Approximate values from a learned model for known or invented materials.

With ML-r²SCAN, we obtain for intermetallic Mo5Mn (No. 123) a shear modulus G of 103 GPa. With ML-RPBE, we obtain for the (110) facet of indium titanium selenide (InTi2Se4) (No. 227) a ΔE_OH* (RPBE) of -1.06 eV. With an ML model of a dielectric-dependent hybrid + SOC, we obtain for KTaO3/SrHfO3, coherently strained to (001)-oriented SrSnO3 (remark: this method failed a lab check) a band offset VBM(KTaO3) − VBM(SrHfO3) of 0.38 eV. Calculations on the point defect Cl_O in layered LiNbO2 (in the growth environment that most promotes this defect) with ML-r²SCAN with HSE06 band edges (remark: further charges may be stable) yield a defect formation energy at mid-gap of 3.54 eV. Calculations on NbPt on a SiO2 substrate with ML-r²SCAN (remark: a learned potential made the glass; this method failed a lab check) yield an effective gate work function φm,eff of 4.32 eV. Calculations on a neutral S vacancy in Pb2Bi2S5 (Pnma) (S-rich) with ML-r²SCAN+rVV10 yield a defect formation energy of 1.81 eV. Calculations on Ac2NCl3 (No. 72) with ML-r²SCAN+rVV10 yield an E_f of -2.59 eV atom⁻¹. Calculations on amorphous Se0.62As0.25Si0.13 with ML-r²SCAN (remark: a learned potential made the glass) yield a static relative permittivity εr of 8.2. With ML-HSE, we obtain for Sr4MnTi3O12 (Im-3m) a predicted band gap Eg of 3.05 eV. With ML-r²SCAN+rVV10, we obtain for tetragonal WSi2(101) grown on tetragonal GeO2(100) (remark: this method failed a lab check) an ideal work of separation (W_sep) of 1.44 J m-2. With ML-r²SCAN+rVV10, we obtain for the (11-21) surface of Hf2Hg2BC (P6/mmm) an E_surf of 1.75 J m-2. Calculations on Ag12Mo4O17 (I-43m) with ML-r²SCAN+U yield a predicted band gap Eg of 1.08 eV.